Approximate values from a learned model for possibly hypothetical materials (not calculations):

crystal	functional	remark	electron barrier [eV]
In0.7Ti0.3O1.65–GaN interface	ML-r2SCAN with hybrid band edges	a learned potential made the glass; this method failed a lab check	-0.7